1. PbSiSe3 in P-1, triclinic: ML-r²SCAN+rVV10 shear modulus G 11 GPa
2. Rh2Sn in Fd-3m, cubic, (110) facet: ML-r²SCAN surface energy per unit area 1.6 J/m2
3. amorphous Sc41Hf35Ta24 oxide: ML-r²SCAN (remark: a learned potential made the glass) static relative permittivity ε_r 20
4. Na2CoS2 in Ibam, (141) surface: ML-RPBE DFT-RPBE OH adsorption energy 0.6 eV